Estimates from a network trained on simulations for possibly hypothetical materials (not first-principles results)

Task: estimate the ML-r²SCAN+rVV10 with HSE06 band edges result for a Co(111) [Fm-3m]/TlInTe2(100) [I4/mcm] stack (remark: this method failed a lab check).
Answer: electron barrier 0.1 eV